crystal  theory  remark  φBn [eV]
cubic KMgF3(110) contacted by hexagonal NbN(10-11)  ML-r2SCAN+rVV10 with HSE06 band edges  this method failed a lab check  2.26